1. YPd4In8(103) surface [#139]: an ML model of the study of adsorption in HSE06 (starting from r2SCAN's structures) S adsorption energy (HSE06) -1.54 eV